At the ML-DFT (r2SCAN) level, a neutral Sr vacancy defect in Ba₂Sr₁₅In₆Pd₂₂ (Pbcm, No. 57) (under strontium-rich conditions) shows an E_form of 2.20 eV.

According to ML-hybrid DFT (HSE06), BeV₂O₆ (P-31m, No. 162) has a predicted VBM–CBM gap of 2.12 eV.

At the ML-DD-RSH-CAM level, Dy on the Sr site in Sr₂GaSiP (P2₁/m, No. 11) (remark: further charges may be stable; 4f levels left out) shows a (-1/0) charge transition level above the VBM of 0.68 eV.

At the ML-DFT (r2SCAN) level, Lu₁₂Bi₂TeO₂₄ (P-1, No. 2) (for T = 300 K) shows a lattice thermal conductivity κl in the absence of isotopic disorder of 3.9 W m⁻¹ K⁻¹.

According to ML-DFT (r2SCAN), the crystalline Re₃Ti/amorphous ZrO₂ interface (remark: a learned potential made the glass; this method failed a lab check) has an effective work function of 4.01 eV.

According to ML-r²SCAN+rVV10, Tl₁₀Co₂Sb₉Te₂₃ (P2/m, No. 10) (remark: without LO-TO splitting) has a highest Γ-point phonon frequency of 179 cm-1.

At the ML-r²SCAN+rVV10 level, Ba₅La₇P (P2₁/c, No. 14) shows a shear modulus of elasticity of 9.2 GPa.

According to ML-HSE06 with spin–orbit coupling, the GaAs₁₋ₓSbₓ (x = 0.25)–AlAs heterointerface on a (001) Si₀.₂₅Ge₀.₇₅ substrate (remark: this method failed a lab check) has a band offset VBM(GaAs₀.₇₅Sb₀.₂₅) − VBM(AlAs) of 1.00 eV.

According to ML-r²SCAN, quasi-harmonic to first order, In₂GaAlO₆ (Cm, No. 8) has a direction-averaged linear expansion coefficient αL(300 K) computed with the r2SCAN functional of 5.5 10⁻⁶/K.

According to ML-DFT (r2SCAN), Ca₂Pt₅Au₅ (Pmmm, No. 47) has an intraband plasma frequency of 4.54 eV.

At the ML-r²SCAN+rVV10 level, a film of K₂PtCl₆(111) on YSi(111) (remark: this method failed a lab check) shows an interfacial work of separation of 1.24 J m-2.

According to ML-r²SCAN+rVV10, monolayer Sb2Te3 on ZrSiS has an unrelaxed work of separation W_sep of 0.33 J m-2.

According to ML-r²SCAN+rVV10, Sr9Ca3Sb4As4 (P-1) (at 300 K) has a lattice thermal conductivity κl in the absence of isotopic disorder of 0.93 W m⁻¹ K⁻¹.

According to ML-r²SCAN+rVV10, the Mg(0001)/rock salt-type ZrC(110) interface (remark: this method failed a lab check) has an interfacial work of separation of 2.87 J m-2.

At the ML-hybrid DFT (HSE06) level, CaB2 (Pmmn) shows a predicted VBM–CBM gap of 0.00 eV.

At the ML-DFT (r2SCAN) level, the crystalline CaMn/amorphous ZrO₂ interface, interfacial oxygen 4.5 nm⁻² (remark: a learned potential made the glass) shows an unrelaxed work of separation of 3.42 J m-2.

At the ML-DD-RSH-CAM level, a S self-interstitial in Be₂₀PoS₁₉ (P-1, No. 2) (remark: further charges may be stable) shows a (0/+1) charge transition level above the VBM of 0.57 eV.

According to ML-RPBE, HoGe₄Ag(210) (F-43m, No. 216) has a RPBE-calculated carbon adsorption energy ΔE_C* of 3.36 eV.

At the ML-DFT (r2SCAN) level, amorphous Si75Cu25 (remark: a learned potential made the glass) shows an E_form of 0.26 eV per atom.

At the ML-DFT (r2SCAN) level, Ca₄GeAs₄(001) (P-1, No. 2) shows a specific surface energy of 0.59 J m-2.

According to ML-r²SCAN+rVV10 with HSE06 band edges, In on the Cd site in cadmium sulfide (P6₃mc, No. 186) (growth conditions most conducive to defect formation) (remark: further charges may be stable) has a formation energy (EF = Eg/2) of -0.58 eV.

At the ML-DFT (r2SCAN) level, Y2GeO (I-42d) shows a total (electronic + ionic) dielectric constant of 31.3.

According to ML-r²SCAN+rVV10, C₁₆H₁₆N₆O₈(10-1) (P2₁, No. 4) has an ionization potential (IP) of 5.91 eV.

According to ML-hybrid DFT (HSE06), a S vacancy defect in Cu₆Zn₃As₄S₁₂ (R3, No. 146) (remark: further charges may be stable) has a (0/+1) charge transition level above the VBM of 0.34 eV.